formula	symmetry	case	functional	remark	result
La4HgO8	P-1	(10-1) slab	ML-r2SCAN	-	E_vac − E_VBM 5.2 eV
Ra2LuSbO6	Fm-3m	O_i defect	ML-r2SCAN with HSE06 band edges	further charges may be stable	charge-state transition level (0/-1) referenced to the VBM 3.0 eV
La3TlO6	R-3	-	ML-r2SCAN	without LO-TO splitting	top zone-centre optical mode 536 1/cm
nickel bromide (0001)/gallium phosphide (111)B interface, fit 2	-	-	ML-r2SCAN+rVV10 with HSE06 band edges	-	barrier height for holes going from NiBr2 to GaP -2.0 eV
La3MgAl	Cmcm	-	ML-HSE06	-	predicted bandgap 0.0 eV
magnesium silicon nitride (010)/strontium tungstate (001) interface	-	-	ML-r2SCAN+rVV10 with HSE06 band edges	-	barrier height for holes going from MgSiN2 to SrWO4 1.9 eV
ordered Ba0.5Sr0.5ZrO3	I4mm	(110) slab, from the bulk band edges	ML-HSE06	-	E_vac − E_VBM 5.8 eV
HfO2-La2O3-SiO2 glass (19 mol% La2O3 and 15.5 mol% SiO2, balance HfO2)	-	-	ML-r2SCAN+rVV10	a learned potential made the glass	formation energy per atom -3.7 eV/atom
Ba2Sr19In5Pt	R3m	-	ML-LDA	-	bulk modulus B0 19 GPa
interface between MgTi2 and zinc oxide (10-10)	-	-	ML-r2SCAN with HSE06 band edges	this method failed a lab check	electron injection barrier -0.2 eV
RuSiO4	I41md	-	ML-r2SCAN+U and HSE06	-	high-frequency dielectric constant 6.3
SiOF2	Ama2	at 300 K	ML-r2SCAN	-	isotopically pure κph 2.6 W m-1 K-1
Fe2IrB2	P4/mbm	(201) slab	ML-r2SCAN	-	Ead of O using r²SCAN -0.8 eV
Fr8NaGa4Ag3F24	Cm	-	ML-r2SCAN	-	E_f -2.7 eV/atom
BaMoO3(110)/barium peroxide (001)	-	-	ML-r2SCAN+rVV10	this method failed a lab check	separation work 1.3 J/m²
interface between Sc5Sn3 and 6H-SiC(0001)	-	-	ML-r2SCAN with HSE06 band edges	this method failed a lab check	electron injection barrier 0.9 eV
K2AuCl	Pnna	-	ML-r2SCAN+rVV10	-	effective mass of holes 0.8 m₀
S37As34Nb29 glass	-	-	ML-r2SCAN with HSE06's shift	a learned potential made the glass; this method failed a lab check	predicted optical band gap Eg from the Tauc plot 1.8 eV
Mo2AlGe	P4mm	-	ML-r2SCAN	-	Drude plasma frequency 3.8 eV
Rb2ThMo3O12	C2/c	-	ML-HSE06	-	predicted bandgap 5.1 eV
LiMgPO4	R3	-	ML-r2SCAN	-	effective mass of holes 11 m₀
Li6NCl3	Ibca	Vac_Cl defect	ML-HSE06	further charges may be stable	charge-state transition level (+1/0) referenced to the VBM 2.4 eV
BiCrSeO6	P-31c	-	ML-HSE06	-	predicted bandgap 3.1 eV
Se39Ge38Te23 glass	-	-	ML-r2SCAN	a learned potential made the glass	static k value 17